Rough figures, taken from calculations and perturbed at random

Crystal, Symmetry, System, Functional, Remark, Result
gallium mononitride, -, complex of Fe incorporated on the Ga sublattice and a Ga self-interstitial, approximate HSE, Fe_Ga–Ga_i(+2) has rearranged away from the named sites, "pair binding energy (Fermi energy at mid-gap, > 0 is attractive) 2.84 eV"
monoclinic hafnium(IV) oxide, No. 14, complex of S incorporated on the O sublattice and Sn incorporated on the Hf sublattice, approximate HSE, a level of S_O–Sn_Hf may be missing, "pair binding energy (neutral pair from neutral constituents, > 0 is attractive) 0.55 eV"